Mo$_2$N(101) (anti-anatase type)/Rh(001) interface
functional: ML-r2SCAN+rVV10
remark: this method failed a lab check
work of separation: 4.39 J/m²

Rh(111) on TaN(11−20) (ε-TaN structure)
functional: ML-r2SCAN+rVV10
remark: this method failed a lab check
work of separation: 3.01 J/m²

In(101) on Pd2Si(10−11) (Fe2P structure)
functional: ML-r2SCAN+rVV10
remark: this method failed a lab check
work of separation: 1.91 J/m²

YB$_2$(10$\bar{1}$1) (aluminium diboride type)/Ir(001) interface
functional: ML-r2SCAN+rVV10
remark: this method failed a lab check
work of separation: 4.61 J/m²

Nb-terminated Nb$_2$AlC(0001) (211 MAX type)/Ru(0001) interface
functional: ML-r2SCAN+rVV10
remark: this method failed a lab check
work of separation: 5.89 J/m²

Sn-terminated Zr$_2$SnC(0001) (211 MAX type)/Ir(111) interface
functional: ML-r2SCAN+rVV10
remark: this method failed a lab check
work of separation: 3.62 J/m²

Ta(110) on WSi2(110) (molybdenum disilicide structure)
functional: ML-r2SCAN+rVV10
remark: this method failed a lab check
work of separation: 4.99 J/m²

MoO$_2$($\bar{1}$01) (tugarinovite type)/Pd(001) interface
functional: ML-r2SCAN+rVV10
remark: this method failed a lab check
work of separation: 1.51 J/m²

Pd-terminated PdCoO$_2$(0001) (delafossite type)/CuAu(101) interface
functional: ML-r2SCAN+rVV10
remark: this method failed a lab check
work of separation: 3.73 J/m²

In$_2$O$_3$(11$\bar{2}$0) (corundum structure)/Cu(001) interface
functional: ML-r2SCAN+rVV10
remark: this method failed a lab check
work of separation: 1.65 J/m²

NaCl(110) (rock salt type)/Pd(111) interface
functional: ML-r2SCAN+rVV10
remark: this method failed a lab check
work of separation: 0.70 J/m²

NbN(110) (rock salt type)/Pt(001) interface
functional: ML-r2SCAN+rVV10
remark: this method failed a lab check
work of separation: 4.09 J/m²

Ce(001) on NaF(110) (rock salt structure)
functional: ML-r2SCAN+rVV10
remark: this method failed a lab check
work of separation: 0.80 J/m²

C(111) (diamond structure)/Zr(0001) interface
functional: ML-r2SCAN+rVV10
remark: this method failed a lab check
work of separation: 3.14 J/m²

BaF$_2$(111) (fluorite type)/Sr(111) interface
functional: ML-r2SCAN+rVV10
remark: this method failed a lab check
work of separation: 0.44 J/m²

MgTiO$_3$(0001) (ilmenite type)/Mo(110) interface
functional: ML-r2SCAN+rVV10
remark: this method failed a lab check
work of separation: 1.39 J/m²

Mo-terminated MoC(0001) (tungsten carbide type)/TiN(001) interface
functional: ML-r2SCAN+rVV10
remark: this method failed a lab check
work of separation: 2.71 J/m²

YF$_3$(001) (β-YF3 type)/Ir(111) interface
functional: ML-r2SCAN+rVV10
remark: this method failed a lab check
work of separation: 0.69 J/m²

Sb(0001) on Mo2B(101) (CuAl2 structure)
functional: ML-r2SCAN+rVV10
remark: this method failed a lab check
work of separation: 2.22 J/m²

SiO$_2$(110) (rutile structure)/CuAu(101) interface
functional: ML-r2SCAN+rVV10
remark: this method failed a lab check
work of separation: 0.76 J/m²

OsO$_2$(101) (rutile type)/In(101) interface
functional: ML-r2SCAN+rVV10
remark: this method failed a lab check
work of separation: 1.62 J/m²

Ta-terminated Ta$_2$B(001) (CuAl2 type)/Pt(111) interface
functional: ML-r2SCAN+rVV10
remark: this method failed a lab check
work of separation: 6.03 J/m²

ZnAl$_2$O$_4$(001) (spinel type)/Sb(0001) interface
functional: ML-r2SCAN+rVV10
remark: this method failed a lab check
work of separation: 0.36 J/m²

Ca-terminated CaZrO$_3$(010) (orthorhombic perovskite type)/Cr(110) interface
functional: ML-r2SCAN+rVV10
remark: this method failed a lab check
work of separation: 1.42 J/m²